Values estimated by a neural network (not simulated directly)

Within ML-r2SCAN with HSE06's shift, amorphous Lu61Ni39 oxynitride with 60% N (remark: a learned potential made the glass; this method failed a lab check) is found to have a predicted Tauc optical gap of 2.8 eV. Within ML-r2SCAN with HSE06's shift, a-(SiO2)0.675(Na2O)0.225(B2O3)0.099 (remark: a learned potential made the glass; this method failed a lab check) is found to have a predicted Tauc optical gap of 6.1 eV.